Calculated results with some random noise added

With approximate HSE06 hybrid DFT, we obtain for the (N_O + N_O) complex in monoclinic HfO2 a (4+/3+) thermodynamic transition level above the valence band edge of 1.71 eV.
With approximate HSE06 hybrid DFT, we obtain for Al on Ga's site next to Li on Ga's site in β-Ga2O3 (space group C2/m) a (-/2-) thermodynamic transition level above the valence band edge of 1.64 eV.